# Surrogate-model predictions

ML-r2SCAN gives tetragonal Ba₂Pt₄AlSb₃ (No. 115) a N(E_F) with SOC of 0.517 per eV per atom.